C8H9NO3 in P21 by ML-DFT (r2SCAN) -> clamped-ion permittivity ε∞ computed with the r2SCAN functional 2.76
Co1 O6 V2 in P-1 by ML-HSE06, on the structure from r2SCAN+U -> electronic contribution to the dielectric constant 5.19
Ba3 La1 O6 Rh1 in P-1 by ML-DFT (r2SCAN) -> electronic contribution to the dielectric constant 4.78
LiLa2RuO6 in P21/c by ML-r2SCAN and HSE06 -> electronic contribution to the dielectric constant 5.02
Ca2 Se3 Zn1 in Pnma by ML-r2SCAN and r2SCAN+rVV10 -> electronic contribution to the dielectric constant 5.92
Ca2 K3 O6 Pu1 in C2/m by ML-hybrid DFT (HSE06) -> electronic contribution to the dielectric constant 3.27
Li2 O8 P2 V1 in P21/c by ML-hybrid DFT (HSE06) -> electronic contribution to the dielectric constant 2.71
Al1 F20 Ge2 La3 in P-1 by ML-hybrid DFT (HSE06) -> electronic contribution to the dielectric constant 2.16
Nb1 P2 S6 V1 in C2 by ML-hybrid DFT (HSE06) -> electronic contribution to the dielectric constant 7.72
Cl4 Cu1 Fr2 in Pnma by ML-r2SCAN+rVV10 and HSE06 -> electronic contribution to the dielectric constant 2.87
Al1 O2 Rb1 in P-42m by ML-r2SCANh -> electronic contribution to the dielectric constant 2.62
Al1 Cd1 S1 Sb1 in R3m by ML-DFT (r2SCAN) -> clamped-ion permittivity ε∞ computed with the r2SCAN functional 7.71
Sr2ZnSe3 in Pnma by ML-DFT (r2SCAN) -> clamped-ion permittivity ε∞ computed with the r2SCAN functional 5.52
Co1 In1 S4 Si1 in I-4 by ML-hybrid DFT (HSE06) -> electronic contribution to the dielectric constant 5.74
RuAs2 in Pnnm by ML-hybrid DFT (HSE06) -> electronic contribution to the dielectric constant 16.9
Sn3Si2O5(OH)4 in P31m by ML-r2SCAN and r2SCAN+rVV10 -> electronic contribution to the dielectric constant 3.31
Na3 O3 Sb1 in I-43m by ML-DFT (r2SCAN) -> electronic contribution to the dielectric constant 3.23
Rb4InGa3Se8 in I-42d by ML-DFT (r2SCAN) -> clamped-ion permittivity ε∞ computed with the r2SCAN functional 4.81
As1 Co2 O7 V1 in Cmce by ML-hybrid DFT (HSE06) -> electronic contribution to the dielectric constant 4.01
Al1 La3 Se6 in Cmc21 by ML-DFT (r2SCAN) -> clamped-ion permittivity ε∞ computed with the r2SCAN functional 6.25
ordered inverse spinel Mg2SnO4 in P4122 by ML-DFT (r2SCAN) -> electronic contribution to the dielectric constant 3.24
Mg1 O6 Sm2 Zr1 in Ibca by ML-hybrid DFT (HSE06) -> electronic contribution to the dielectric constant 3.73
Ba3 Ir1 O9 W1 Zn1 in P63mc by ML-DFT (r2SCAN) -> electronic contribution to the dielectric constant 5.64
PrAl2N3 in Cmc21 by ML-DFT (r2SCAN) -> clamped-ion permittivity ε∞ computed with the r2SCAN functional 5.79